Estimates, from a fitted model

compound | ML-estimated static dielectric constant
CO4 is 3.0
Li0.9K0.1ZnVO4 (R-3) is 8.0
EuTaSnO6 is 21
K6Sn2C3S13 is 9
LaNbS4 is 21
Ca0.94Sr0.06MnO3 is 40
GdScZn2O5 is 14
Sr3Mg2Sn3Sb4Se17 is 34
Ca6Co2Si2NiO13 is 12
Na2BiCl5 is 11
Zn2WSeO7 is 9
ZnCoS3O8 is 7.1
Ba1.92Nd0.04Ce0.04MgGe1.84Si0.16O7 is 9
Ba1.92Sr0.08DyNbCe0.018O6.04 is 41
monoclinic HAl(SO4)2 (C2/m, no. 12) is 5.5
NaErMg6As4O18 is 9
YCa4Sb3O10 is 11
CsGa0.96Al0.04Br4O12 is 7.1
cubic NbS2F (Pm-3m, no. 221) is 36
CeTiSiO6 is 20
PrZrTaO6 is 35
BiV3(BaO4)3 is 15
Co0.9Ni0.1O is 15
BiMgO3 is 21